Estimates, from a fitted model

Columns: ML-estimated lattice constant a [Å]; ML-estimated bulk modulus K [GPa]; ML-estimated point of fusion [K]; ML-estimated elastic modulus [GPa]; ML-estimated thermal conductivity k [W/(m K)]
SnSi2N4 (Fd-3m) | 8.5 229 1700 360 14.7
Cs₂Ru₃NiO₈ (P2₁3) | 8.1 69 1400 71 2.03
Pd₀.₃Ru₀.₇S₁.₉₅ (Pa-3) | 6.19 154 1500 180 10.1
As2BiH5O7 (P63mc) | 8.2 31.3 640 42 1.10
AlAs0.6P0.4 (F-43m) | 5.39 81 2100 110 34.9
ZnCu₂Si₀.₂₂Sn₀.₇₈Se₄ (I-42m) | 5.67 64 1100 68 2.53
AsH₃PbC₂O₃ (R-3) | 10.9 18.4 620 26 1.45
CsCuF₃ (P6₅22) | 6.7 29.6 970 43 1.19
Zn₂GeB₂Te₇ (P-42₁m) | 8.4 34.6 950 46 1.81
Ho3AlP (Pm-3m) | 5.04 77 1900 140 14.8
BaGa₃ (R-3m) | 5.22 43.7 1000 70 10.9
CeAlSi₀.₁Ge₀.₉ (I4₁md) | 4.39 83 1700 130 2.41
TlBSe2 (R-3m) | 9.8 29.0 900 32 0.94
Ba₂MgH₆ (P-3m1) | 5.40 37.6 1100 69 3.59
Cr1.5Fe0.5As (P-62m) | 5.60 119 1300 150 4.20
KBr₀.₃₁Cl₀.₆₉ (Fm-3m) | 6.4 17.6 990 22 3.45